Machine-learning estimates, not calculations

Be(0001) on RhSi(110) (FeSi structure) / ML-predicted r2SCAN+rVV10 (remark: this method has passed no lab check, and failed one on pairs that react) / work of separation 2.58 J/m²
orthorhombic V6Si5(010)/anti-ThCr2Si2-type Gd2BiO2(001) / ML-predicted r2SCAN+rVV10 / work of separation 2.41 J/m²
AgMg(110) on InTaO4(010) (wolframite structure) / ML-predicted r2SCAN+rVV10 (remark: this method failed a lab check: a work of adhesion's change between two substrates) / work of separation 1.77 J/m²
rhombohedral Ti2O3(01-12)/monoclinic As2Te3(001) / ML-predicted r2SCAN+rVV10 (remark: this method failed a lab check: work of separation) / work of separation 0.77 J/m²
palmierite-type Ba3V2O8(0001)/rhombohedral MgB9N(0001) / ML-predicted r2SCAN+rVV10 / work of separation 0.78 J/m²
R-3c Ga2O3(01-12) on R-3c RhF3(01-12) / ML-predicted r2SCAN+rVV10 / work of separation 1.75 J/m²
monoclinic NbSb2(001)/hexagonal Ti(0001) / ML-predicted r2SCAN+rVV10 / work of separation 3.74 J/m²
hexagonal Sc5Ge3(10-10)/tetragonal Ta2Si(101) / ML-predicted r2SCAN+rVV10 / work of separation 3.76 J/m²